Neither calculated nor measured, every value below is a machine-learned model's estimate of what the named method would find. Some random noise has been added.

Using ML-estimated r2SCAN+rVV10, we find that the relaxed film-substrate work of separation for the interface between Os (0001) and Pd$_2$Si (11$\bar{2}$1) containing Cl at a coverage of 0.12 ML (remark: this method has passed no lab check, and failed one on pairs that react) is about 2.6 J m-2.
Note on Au (001)/PtCoO$_2$ (01$\bar{1}$2) with 1.10 ML of Cr between film and substrate (remark: this method has passed no lab check, and failed one on pairs that react): relaxed separation energy per unit area with ML-estimated r2SCAN+rVV10 is 3.3 J m-2.
In the case of the Ni (001)/baddeleyite-type ZrO$_2$ ($\bar{1}$11) junction incorporating C at 4.5 atoms per nm² (remark: this method failed a lab check: a work of adhesion's change between two substrates), the relaxed work of separation from ML-estimated r2SCAN+rVV10 is 0.84 J m-2.
For Al_C–S_C in cubic diamond (carbon), the pair binding energy for neutral defects (energy cost of separating the pair) expected from ML-estimated HSE is 5.2 eV.
Our ML-estimated r²SCAN estimate of the energy of segregation (dopant at the optimal interface site minus dopant in the semiconductor) for a single Cr interstitial at the interface of Si (001) with an overlayer of a-Al$_2$Hf$_2$O$_7$ (remark: an idealized interface; a learned potential made the glass) is about -0.09 eV.
In this work, the work of separation after relaxation for V-terminated V$_3$Si (001) coated with Mo (110), with H at an areal density of 10.3 nm^-2 at the boundary (remark: this method has passed no lab check, and failed one on pairs that react) at the ML-estimated r2SCAN+rVV10 level is 3.7 J m-2.
Result for germanium containing an interstitial Co atom attached to the Mg3V cluster, ML-estimated HSE level, sequential binding energy (energy with which the preformed neutral cluster holds one further neutral interstitial): 2.08 eV.
The ML-estimated r²SCAN data give the segregation energy per atom (most stable interface position minus a position inside the semiconductor) for interstitial Ag at the HfSn (relaxed from COD 2310242)/Ge (001) interface (remark: an idealized interface) as -2.4 eV.
The predicted Eb (neutral defects, positive = bound) for As on Be's site next to F on O's site in wurtzite BeO (P63mc), using ML-estimated HSE, is about 1.5 eV.
At the ML-estimated r²SCAN level, the segregation energy (energy change on moving the dopant from inside the semiconductor to its most stable interface site) for one S atom in an interstitial position placed at the Hf$_3$Si$_2$-on-Si (111) interface (remark: an idealized interface) is about -2.07 eV.
For an interstitial O atom at the plane of contact between Sc and SiGe (001) (remark: an idealized interface), ML-estimated r²SCAN gives the segregation energy (energy change on moving the dopant from inside the semiconductor to its most stable interface site) as -3.17 eV.
Going by ML-estimated HSE, the sequential binding energy (energy with which the preformed neutral cluster holds one further neutral interstitial) for the N_i defect attached to the vacancy-dopant cluster S3V in Ge should be about 1.7 eV.
If you need the association energy (positive if bound) for neutral pair from neutral constituents for P on Mg's site next to interstitial H in MgO (Fm-3m), ML-estimated HSE gives about 3.08 eV.
